Estimates for ideal, clean interfaces

| Crystal | Method | Remark | Result |
|---|---|---|---|
| cubic PrCd(111)/trigonal silica(10$\bar{1}$0) interface | surrogate r2SCAN+rVV10 | this method failed a lab check: work of separation | work of separation (WoS) 2.97 J/m^2 |
| orthorhombic CaAg(010)/hexagonal ruthenium(0001) interface | surrogate r2SCAN+rVV10 | - | work of separation (WoS) 2.51 J/m^2 |
| trigonal titanium diselenide (0001)/cubic cobalt monosilicide (100) interface | surrogate r2SCAN+rVV10 | - | work of separation (WoS) 1.08 J/m^2 |
| orthorhombic Zr$_{3}$AlN(001)/tetragonal AlInP$_{2}$(112) [zincblende (110)] interface | surrogate r2SCAN+rVV10 | this method failed a lab check: work of separation | work of separation (WoS) 2.1 J/m^2 |
| Pm-3m LuMg(110) on Fm-3m Ag(111) | surrogate r2SCAN+rVV10 | - | work of separation (WoS) 2.43 J/m^2 |
| Pm-3m TiIr3(111) on R-3m NiCl2(0001) | surrogate r2SCAN+rVV10 | this method failed a lab check: work of separation | work of separation (WoS) 0.45 J/m^2 |
| hexagonal palladium monotelluride (10$\bar{1}$0)/hexagonal LaGa$_{2}$(10$\bar{1}$2) interface | surrogate r2SCAN+rVV10 | - | work of separation (WoS) 2.12 J/m^2 |
| hexagonal titanium aluminum carbide 312 (0001)/cubic ruthenium aluminide (111) interface | surrogate r2SCAN+rVV10 | - | work of separation (WoS) 5.44 J/m^2 |
| cubic platinum(111)/tetragonal dicobalt boride (101) interface | surrogate r2SCAN+rVV10 | - | work of separation (WoS) 4.75 J/m^2 |
| tetragonal Zr$_{2}$Ni(110)/monoclinic Co$_{2}$Al$_{9}$(001) interface | surrogate r2SCAN+rVV10 | - | work of separation (WoS) 3.59 J/m^2 |
| monoclinic bismuth oxide (010)/cubic silver bromide (100) interface | surrogate r2SCAN+rVV10 | - | work of separation (WoS) 0.4 J/m^2 |
| cubic YRh$_{2}$(110)/orthorhombic platinum dioxide (010) interface | surrogate r2SCAN+rVV10 | this method failed a lab check: work of separation | work of separation (WoS) 4.9 J/m^2 |
| WSi-terminated W5Si3-structured pentatungsten trisilicide (110) covered by chromium(110) | surrogate r2SCAN+rVV10 | this method has passed no lab check, and failed one on pairs that react | interfacial cleavage energy 4.61 J/m^2 |
| orthorhombic Hf$_{3}$AlN(001)/tetragonal yttrium disilicide (103) interface | surrogate r2SCAN+rVV10 | - | work of separation (WoS) 2.48 J/m^2 |
| hexagonal ZrNi$_{3}$(0001)/cubic indium antimonide (110) interface | surrogate r2SCAN+rVV10 | this method failed a lab check: work of separation | work of separation (WoS) 2.17 J/m^2 |
| tetragonal pentamolybdenum trisilicide (100)/cubic RuGe(100) interface | surrogate r2SCAN+rVV10 | this method failed a lab check: work of separation | work of separation (WoS) 4.2 J/m^2 |